Neural-network predictions for materials that may not exist.

Q: What does ML-r²SCAN give for FeP2 [P21/c]?
A: The zero point energy is 63.2 meV/atom.

Task: estimate the ML-r²SCAN result for orthorhombic Sc3CuZn [Cmcm, orthorhombic].
Answer: interband ε2 (3 eV) 9.4